# Machine-learning estimates for known or invented materials (not calculations)

[an ML model of a dielectric-dependent hybrid+SOC] junction between Ba0.5Sr0.5Zr0.25Ge0.75O3 and Sr0.5Pb0.5Zr0.25Sn0.75O3 (substrate: SrTiO3(001)) (remark: this method failed a lab check): hole barrier from the first layer into the second = -0.70 eV
[an ML model of a dielectric-dependent hybrid+SOC] β-AlGaO3/β-Al0.5In0.25Ga1.25O3 on β-Al1.25In0.5Ga0.25O3(−201) (remark: this method failed a lab check): hole barrier from the first layer into the second = -0.31 eV
[an ML model of a dielectric-dependent hybrid+SOC] junction between BiYO3 and BaxPb1−xSnO3 (x = 0.5) (substrate: LSAT(001)) (remark: this method failed a lab check): hole barrier from the first layer into the second = 1.12 eV
[an ML model of a dielectric-dependent hybrid+SOC] KTa0.25Nb0.75O3/CaSnO3 on NaTaO3(001) (remark: this method failed a lab check): hole barrier from the first layer into the second = 0.68 eV
[an ML model of a dielectric-dependent hybrid+SOC] junction between BiGaO3 and SrTiO3 (substrate: GdScO3(001)) (remark: this method failed a lab check): hole barrier from the first layer into the second = 0.59 eV
[an ML model of a dielectric-dependent hybrid+SOC] junction between β-(AlxGa1−x)2O3 (x = 0.625) and β-Al1.25In0.5Ga0.25O3 (substrate: β-AlIn0.25Ga0.75O3(010)) (remark: this method failed a lab check): hole barrier from the first layer into the second = 0.07 eV
[an ML model of a dielectric-dependent hybrid+SOC] SrZr0.5Sn0.5O3/K0.5Na0.5NbO3 on LaScO3(001) (remark: this method failed a lab check): hole barrier from the first layer into the second = -0.81 eV
[an ML model of a dielectric-dependent hybrid+SOC] junction between Sr0.5Pb0.5Zr0.5Sn0.5O3 and Sr0.5Ca0.5Sn0.75Ge0.25O3 (substrate: Ba0.5Sr0.5TiO3(001)) (remark: this method failed a lab check): hole barrier from the first layer into the second = 1.30 eV
[an ML model of a dielectric-dependent hybrid+SOC] junction between KTaO3 and CaTiO3 (substrate: SrSnO3(001)) (remark: this method failed a lab check): hole barrier from the first layer into the second = -0.16 eV
[an ML model of a dielectric-dependent hybrid+SOC] junction between BaxSr1−xZrO3 (x = 0.5) and SrxPb1−xZrO3 (x = 0.5) (substrate: CaTiO3(001)) (remark: this method failed a lab check): hole barrier from the first layer into the second = -1.40 eV
[an ML model of a dielectric-dependent hybrid+SOC] junction between PbTiO3 and Ba0.5Pb0.5Zr0.5Ge0.5O3 (substrate: GdScO3(001)) (remark: this method failed a lab check): hole barrier from the first layer into the second = 0.60 eV
[an ML model of a dielectric-dependent hybrid+SOC] junction between β-AlxIn1−xGaO3 (x = 0.5) and β-(InxGa1−x)2O3 (x = 0.25) (substrate: β-AlGaO3(010)) (remark: this method failed a lab check): hole barrier from the first layer into the second = 0.18 eV
[an ML model of a dielectric-dependent hybrid+SOC] KNb0.75Sb0.25O3/Ba0.5Pb0.5SnO3 on SrTiO3(001) (remark: this method failed a lab check): hole barrier from the first layer into the second = -0.57 eV
[an ML model of a dielectric-dependent hybrid+SOC] junction between NaTaO3 and KxNa1−xNbO3 (x = 0.5) (substrate: La0.5Bi0.5AlO3(001)) (remark: this method failed a lab check): hole barrier from the first layer into the second = -0.38 eV
[an ML model of a dielectric-dependent hybrid+SOC] junction between SrZrO3 and LaAlxSc1−xO3 (x = 0.5) (substrate: Ba0.5Pb0.5TiO3(001)) (remark: this method failed a lab check): hole barrier from the first layer into the second = -0.47 eV
[an ML model of a dielectric-dependent hybrid+SOC] junction between β-Al1.25In0.25Ga0.5O3 and β-(AlxGa1−x)2O3 (x = 0.625) (substrate: β-Ga2O3(−201)) (remark: this method failed a lab check): hole barrier from the first layer into the second = 0.17 eV
[an ML model of a dielectric-dependent hybrid+SOC] KSbO3/BaZrO3 on SrHfO3(001) (remark: this method failed a lab check): hole barrier from the first layer into the second = 0.13 eV
[an ML model of a dielectric-dependent hybrid+SOC] junction between β-Al0.25In0.25Ga1.5O3 and β-(AlxGa1−x)2O3 (x = 0.75) (substrate: β-Ga2O3(010)) (remark: this method failed a lab check): hole barrier from the first layer into the second = 0.14 eV
[an ML model of a dielectric-dependent hybrid+SOC] junction between CaHfO3 and BaxPb1−xZrO3 (x = 0.5) (substrate: KTaO3(001)) (remark: this method failed a lab check): hole barrier from the first layer into the second = -1.05 eV
[an ML model of a dielectric-dependent hybrid+SOC] β-Al0.25In0.25Ga1.5O3/β-Al1.5Ga0.5O3 on β-Al0.25Ga1.75O3(−201) (remark: this method failed a lab check): hole barrier from the first layer into the second = 0.51 eV
[an ML model of a dielectric-dependent hybrid+SOC] BiAl0.25Sc0.75O3/K0.5Ag0.5Ta0.75Nb0.25O3 on SrTiO3(001) (remark: this method failed a lab check): hole barrier from the first layer into the second = 0.62 eV
[an ML model of a dielectric-dependent hybrid+SOC] junction between BaxPb1−xSnO3 (x = 0.5) and NaSbO3 (substrate: SrTiO3(001)) (remark: this method failed a lab check): hole barrier from the first layer into the second = 1.10 eV
[an ML model of a dielectric-dependent hybrid+SOC] junction between BaxPb1−xTiO3 (x = 0.5) and BaxSr1−xZrO3 (x = 0.5) (substrate: Ba0.5Sr0.5Zr0.75Sn0.25O3(001)) (remark: this method failed a lab check): hole barrier from the first layer into the second = 1.13 eV
[an ML model of a dielectric-dependent hybrid+SOC] LaAl0.75Lu0.25O3/SrZr0.25Sn0.75O3 on PrScO3(001) (remark: this method failed a lab check): hole barrier from the first layer into the second = 0.85 eV